Surrogate-model predictions

Calculations on a film of tetragonal NbAs(001) on delafossite PtCoO2(11-20) with ML-predicted r²SCAN+rVV10 yield a work of separation of 4.6 J/m².

With ML-predicted r²SCAN+rVV10, we obtain for P-3m1 HfTe2(0001) on R-3m Bi(01-12) a work of separation of 0.3 J/m².

Calculations on a film of cubic NiMnSb(100) on trigonal CaMg2Bi2(0001) with ML-predicted r²SCAN+rVV10 (remark: this method failed a lab check: work of separation) yield a work of separation of 1.75 J/m².

Calculations on P63/mmc WB2(0001) on Pm-3m Ni3Ge(100) with ML-predicted r²SCAN+rVV10 yield a work of separation of 6.3 J/m².

With ML-predicted r²SCAN+rVV10, we obtain for Fm-3m Pt(111) on R-3c GaF3(0001) (remark: this method failed a lab check: work of separation) a work of separation of 1.17 J/m².

With ML-predicted r²SCAN+rVV10, we obtain for a film of tetragonal CuAl2(101) on C49 ZrSi2(001) a work of separation of 2.18 J/m².

With ML-predicted r²SCAN+rVV10, we obtain for a film of zinc-blende BN(100) on monoclinic TiS3(001) a work of separation of 0.84 J/m².

Calculations on a film of tetragonal Cu2HgSiTe4(001) on trigonal Te(10-10) with ML-predicted r²SCAN+rVV10 yield a work of separation of 0.41 J/m².

Calculations on a film of cubic Ir(111) on monoclinic Pt3Si(10-1) with ML-predicted r²SCAN+rVV10 yield a work of separation of 3.74 J/m².

With ML-predicted r²SCAN+rVV10, we obtain for a film of orthorhombic Nb3B4(001) on trigonal Sm2O2S(01-11) (remark: this method failed a lab check: work of separation) a work of separation of 2.14 J/m².

With ML-predicted r²SCAN+rVV10, we obtain for the LiGaO2(010)/CuZn(110) interface (remark: this method failed a lab check: a work of adhesion's change between two substrates) a work of separation of 1.23 J/m².

With ML-predicted r²SCAN+rVV10, we obtain for a film of rhombohedral Y2C(0001) on hexagonal LiO(10-10) (remark: this method failed a lab check: work of separation) a work of separation of 5.56 J/m².

With ML-predicted r²SCAN+rVV10, we obtain for a film of C11b TaNi2(001) on monoclinic HfZrO4(001) [ferroelectric hafnia (100)] (remark: this method failed a lab check: work of separation) a work of separation of 1.77 J/m².

Calculations on a film of M-LiTa3O8(110) on cubic antiperovskite Sr3BiN(110) with ML-predicted r²SCAN+rVV10 yield a work of separation of 1.23 J/m².

Calculations on a film of orthorhombic NbB(010) on tetragonal KAlF4(001) with ML-predicted r²SCAN+rVV10 (remark: this method failed a lab check: work of separation) yield a work of separation of 0.15 J/m².

With ML-predicted r²SCAN+rVV10, we obtain for a film of cubic LaPd3(111) on hexagonal YSi2(10-11) a work of separation of 2.47 J/m².